Q: What does ML-r2SCAN+rVV10 with HSE06 band edges give for a film of MgF2(101) on KI(100)?
A: The valence offset (film less substrate) is -4.0 eV.

Q: What does ML-DFT (r2SCAN) give for SrY2Si2O7F2 in P-1, No. 2?
A: The hole mass is 6 m_e.

Task: estimate the ML-DFT (r2SCAN) result for Re3Be on amorphous HfO2 (remark: a learned potential made the glass).
Answer: unrelaxed work of separation 3.0 J/m²

Task: estimate the ML-DFT (r2SCAN) result for the interface between largely disordered Ru3Ta and Al2O3, with 7 O/nm² at the interface (remark: a learned potential made the glass; this method failed a lab check).
Answer: effective work function 5.1 eV

Task: estimate the ML-r2SCAN+rVV10 result for BeIn5Se8 in F-43m, No. 216.
Answer: estimated band gap 0.0 eV

Q: What does ML-DFT (r2SCAN) give for BP(110) covered by ScPd3?
A: The interface energy is 1.3 J/m².

Task: estimate the ML-r2SCANh result for LiReO4 (lithium perrhenate) in Cmcm, No. 63 (remark: without LO-TO splitting).
Answer: highest zone-center phonon frequency 1034 cm-1

Q: What does ML-DFT (r2SCAN) give for YBO2Se in Cmc21, No. 36?
A: The electronic permittivity by r2SCAN is 4.0.

Q: What does ML-DFT-PBEsol give for CaCu4Ge2 in R-3m, No. 166?
A: The phonon-limited resistivity at 300 K is 14 μΩ cm.

Task: estimate the ML-DFT (r2SCAN) result for an isolated S impurity in V (vanadium) in Pm-3n, No. 223.
Answer: heat of solution from its element -1.8 eV

Task: estimate the ML model of a learned potential result for a-Ge–S (12 at.% Ge and 88 at.% S).
Answer: density 2.1 g/cm³

Q: What does ML-DFT (r2SCAN) give for Sr2Ni5B4 in C2/m, No. 12?
A: The shear modulus is 58 GPa.

Q: What does ML-r2SCAN+U give for Ce11Hf3Nb2CrO29 in Cm, No. 8 (remark: without LO-TO splitting)?
A: The highest zone-center phonon frequency is 722 cm-1.

Task: estimate the ML-r2SCAN+rVV10 result for SrCl2(110) on top of rhombohedral Al2O3(0001) (remark: this method failed a lab check).
Answer: work of separation 1.1 J/m²

Q: What does an ML model of a dielectric-dependent hybrid + SOC give for the LaSc0.75Lu0.25O3–Ba0.5Pb0.5HfO3 heterointerface grown on BiScO3(001) (remark: this method failed a lab check)?
A: The electron barrier from the first layer into the second is -1.9 eV.

Q: What does an ML model of a learned potential give for amorphous Sc50Si43Y7 oxide?
A: The density is 3.2 g/cm³.